Calculated results with some random noise added

monoclinic ZrO₂ (P2₁/c), O self-interstitial paired with H in an interstitial position by approximate HSE06 hybrid DFT -> pairing energy for Hᵢ[-1] + Oᵢ[-2] -> (Hᵢ-Oᵢ)[-3] (energy cost of separating the pair) -0.04 eV
zinc-blende GaP, Zn dopant on a Ga site paired with a Cd dopant on a Ga site by approximate HSE06 hybrid DFT -> (-1/0) CTL above the VBM 0.25 eV
C (Fd3̄m), vacancy paired with the vacancy by approximate HSE06 hybrid DFT -> pairing energy for neutral defects (energy cost of separating the pair) 3.75 eV
wurtzite AlN (P6₃mc), N self-interstitial paired with an Y dopant on an Al site by approximate HSE06 hybrid DFT -> (0/+1) CTL above the VBM 1.16 eV
diamond cubic Si (Fd-3m), Ge on Si's site next to interstitial Cl by approximate HSE06 hybrid DFT -> pairing energy for Ge_Si[0] + Clᵢ[0] -> (Ge_Si-Clᵢ)[0] (energy cost of separating the pair) 0.18 eV
zincite (ZnO), Zn vacancy paired with a Mg dopant on a Zn site by approximate HSE06 hybrid DFT -> (-1/0) CTL above the VBM 1.11 eV
α-Al₂O₃, Si dopant on an Al site paired with a C dopant on an O site by approximate HSE06 hybrid DFT (remark: the host may rearrange around C_O–Si_Al(+7); C_O–Si_Al(+7) may not be converged; C_O(+6) may not be converged) -> pairing energy for C_O[+6] + Si_Al[+1] -> (C_O-Si_Al)[+7] (energy cost of separating the pair) -2.21 eV
hcp Ru (P6₃/mmc), diffusion of Ru-site Pt via Ru vacancies by approximate r2SCAN meta-GGA -> migration barrier in the (0 0 1) plane 2.68 eV
alpha-quartz GeO2 (P3121), Al on Ge's site next to F on O's site by approximate HSE06 hybrid DFT -> pairing energy for neutral defects (energy cost of separating the pair) 4.52 eV
monoclinic HfO₂ (P2₁/c), N dopant on an O site paired with a Lu dopant on a Hf site by approximate HSE06 hybrid DFT (remark: the host may rearrange around Lu_Hf–N_O(+5); Lu_Hf–N_O(+5) may not be converged; N_O(+5) may not be converged) -> pairing energy for Lu_Hf[0] + N_O[+5] -> (Lu_Hf-N_O)[+5] (energy cost of separating the pair) 0.9 eV
InGaZnO₄ (P2/m), N dopant on an O site, an ordered alloy by approximate HSE06 hybrid DFT (remark: N_O(+4) may not be converged) -> (0/+4) CTL above the VBM 1.43 eV
ZrSiO₄ (I4₁/amd), Y dopant on a Zr site paired with a F dopant on an O site by approximate HSE06 hybrid DFT -> pairing energy for F_O[+1] + Y_Zr[-1] -> (F_O-Y_Zr)[0] (energy cost of separating the pair) 0.34 eV
α-quartz SiO₂ (P3₂21), Cu in an interstitial position paired with a S dopant on an O site by approximate HSE06 hybrid DFT -> pairing energy for neutral defects (energy cost of separating the pair) 1.01 eV
InP (F-43m), Cl migration by the interstitial mechanism, zinc-blende, charge +1 by approximate r2SCAN meta-GGA -> migration barrier for 3D diffusion 1 eV
TiO2 (P42/mnm), Al migration by the interstitial mechanism, rutile, charge +3 by approximate HSE06 hybrid DFT -> [0 0 1] migration barrier 0.66 eV
tetragonal SrTiO₃, Nb dopant on a Ti site paired with a Mg dopant on a Ti site by approximate HSE06 hybrid DFT (remark: sensitive to the host's soft mode; the perfect host can distort, which the reference lacks; the host may rearrange around Mg_Ti(0)) -> pairing energy for neutral defects (energy cost of separating the pair) 3.26 eV